Key facts about GeS₁.₈Se₀.₂
• ML-estimated band gap: 2.9 eV
Key facts about Cd₀.₀₇Pb₀.₉₃I₂
• ML-estimated band gap: 2.6 eV
Key facts about Nb₂S₃
• ML-estimated modulus of compression: 83 gigapascals
Key facts about Cu₂CdI₄
• ML-estimated thermal conductivity κ: 0.85 W/m·K
Key facts about Cr2Se
• ML-estimated ΔH_f: -0.34 eV/at.
Key facts about Fe₀.₁C₀.₉
• ML-estimated Debye characteristic temperature: 580 kelvin
Key facts about MnPNi
• ML-estimated melting temperature T_m: 1178 kelvin
Key facts about HoSI
• ML-estimated band gap: 3.5 eV
Key facts about DySeF
• ML-estimated thermal conductivity κ: 20.3 W/m·K
Key facts about P63/mmc IrHfPt
• ML-estimated lattice constant c: 8.12 Å
Key facts about GdAl1.5Si0.5 (I41/amd)
• ML-estimated lattice constant a: 5.984 ångströms
Key facts about Tb₀.₃₅Lu₀.₆₅VO₄
• ML-estimated thermal conductivity κ: 2.60 W/m·K